Estimated by a model fitted to DFT

Crystal & Space group & Case & Method & Remark & Result \\
\hline
monoclinic HfO2 & - & first-neighbour pair formed by the Si-on-O substitution and the V_Hf defect & ML-HSE06 & shallow levels aren't counted & transition level above valence band (-2/-4) 4.28 eV \\
wurtzite GaN & - & one Li atom in an interstitial position in the first coordination shell of a vacancy on the Ga sublattice & ML-estimated HSE06 & - & binding energy of the pair in charge state 0 1.84 eV \\
cubic CdTe & - & Te monovacancy adjacent to substitutional Fe on the Cd site & ML-HSE06 & shallow levels aren't counted & +2/0 level, VBM-referenced 1.08 eV \\
hexagonal La2O3 & - & Te-on-O substitution directly beside substitutional Zr on the La site & estimated HSE06 & shallow levels aren't counted & transition level above valence band (+3/+1) 1.78 eV \\
CuAu-I ordered InGaAs2 & P-4m2 & Ge occupying one Ga site adjacent to the V_Ga defect, an ordered alloy & estimated HSE06 & - & binding energy (positive if they attract) (Ge_Ga(+1) + v_Ga(-2) → Ge_Ga–v_Ga(-1)) 0.62 eV \\
cubic diamond (C) & - & one C atom in an interstitial position with one In atom in place of a host C atom as its nearest neighbour & surrogate HSE06 & shallow levels aren't counted & -1/-2 level, VBM-referenced 4.39 eV \\
bixbyite In2O3 & - & complex of substitutional antimony on the indium sublattice and a H_i interstitial & ML-predicted HSE06 & - & binding energy of the complex formed via Sb_In(+2) + H_i(+1) + 2 e⁻ → Sb_In–H_i(+1) -0.41 eV \\
monoclinic ZrO2 & - & Sc atom occupying a Zr site beside In at a Zr site & ML-estimated HSE06 & - & binding energy for E_F pinned at mid-gap -0.14 eV \\
Si-I & - & 1NN complex of one Al atom in place of a host Si atom with a single Pd atom replacing Si & ML-HSE06 & - & binding energy with pair and constituents neutral 1.27 eV \\
HfZrO4 & Pc & Ta on Zr's site next to interstitial H, an ordered alloy & surrogate HSE06 & - & energy lowering upon pairing, Ta_Zr(+1) + H_i(-1) → Ta_Zr–H_i(0) 0.35 eV \\
Al2O3 & C2/m & interstitial Ta atoms, q = +2, θ-phase & surrogate r2SCAN & - & migration barrier 1.54 eV \\
3C-SiC & - & C-on-Si substitution as a nearest neighbour of Cl at a site normally held by C & estimated HSE06 & - & binding energy for E_F pinned at mid-gap 1.85 eV \\
α-quartz SiO2 & - & As on Si's site next to interstitial Cu & surrogate HSE06 & - & energy gain upon As_Si(+1) + Cu_i(+2) → As_Si–Cu_i(+3) -2.2 eV \\
β-Ga2O3 & C2/m & P occupying one O site adjacent to the Li_i defect & ML-predicted HSE06 & - & binding energy for all-neutral constituents 2.14 eV \\
bulk 2H-MoS2 & - & extra F atom between lattice sites with the O-on-S substitution as its nearest neighbour & ML-HSE06 & - & complex binding energy for total charge -1 0.34 eV \\
zinc-blende GaAs & - & Mg_Ga-Fe_i complex & ML-HSE06 & - & pair binding energy at total charge -1 0.18 eV \\
zinc-blende SiGe & F-43m & phosphorus on the germanium site next to a cobalt interstitial, an ordered alloy & ML-estimated HSE06 & shallow levels aren't counted & transition level for +1/0 relative to the VBM 0.84 eV \\
β-Si3N4 & - & complex of substitutional Ge on the Si sublattice and a K atom at an interstitial site & ML-HSE06 & - & complex binding energy, Ge_Si(0) + K_i(+1) → Ge_Si–K_i(+1) 0.11 eV \\
bulk 2H-WS2 & - & substitutional titanium on the tungsten sublattice beside tantalum at a tungsten site & ML-estimated HSE06 & - & binding energy with pair and constituents neutral -0.05 eV \\
zinc-blende GaSb & - & Co at an interstitial site paired with the Y_Ga substitutional defect at nearest-neighbour distance & ML-estimated HSE06 & - & binding energy (positive if they attract) (Y_Ga(0) + Co_i(+1) → Y_Ga–Co_i(+1)) 0.15 eV \\
anatase TiO2 & - & complex of a hydrogen interstitial and a vanadium interstitial & ML-estimated HSE & - & pairing energy (H_{i} (q = +1) + vanadium_{i} (q = +2) ⇌ (H_{i}-vanadium_{i}) (q = +3), positive = bound) -0.12 eV \\
rock-salt MgO & - & Cl_i-H_i complex & estimated HSE06 & - & neutral complex dissociation energy 2.69 eV \\
zinc-blende ZnS & F-43m & Ga on Zn's site next to In on Zn's site & estimated HSE06 & shallow levels aren't counted & transition level above valence band (+2/0) 2.65 eV \\
germanium & - & F atom at an interstitial site next to interstitial Na & ML-predicted HSE06 & - & equilibrium binding energy at the valence band's top 0.29 eV \\
rutile SnO2 & - & Mg replacing a Sn atom paired with Mg on the Sn site & estimated HSE06 & - & binding energy with the Fermi level at mid-gap 0.61 eV \\
bulk 2H-WSe2 & - & Li on W's site next to P on Se's site & ML-estimated HSE06 & - & neutral binding energy 1.05 eV \\
hafnon (HfSiO4) & - & B_Si substitution paired with Cd in place of one Si atom & ML-estimated HSE06 & shallow levels aren't counted & location of ε(+1/0) above the valence band edge 0.74 eV \\
ZnO & - & diffusion of interstitial vanadium, net charge 0 & estimated r2SCAN & - & migration barrier 0.99 eV \\
α-SnO & P4/nmm & substitutional K on the Sn site and S at a site normally held by O side by side & estimated HSE06 & - & binding energy of the complex formed via K_Sn(-1) + S_O(0) → K_Sn–S_O(-1) -0.06 eV \\
rutile GeO2 & P42/mnm & interstitial H beside a Be_Ge substitution & estimated HSE06 & shallow levels aren't counted & 0/-1 thermodynamic level (from VBM) 0.85 eV \\
Si2N2O & Cmc21 & interstitial platinum diffusion, orthorhombic, charge +2 & ML-r2SCAN & - & hopping barrier for long-range diffusion 0.93 eV \\
rhombohedral LaAlO3 & - & interstitial Cr next to interstitial K & ML-predicted HSE06 & shallow levels aren't counted & E(+1/0) − E_VBM 4.94 eV \\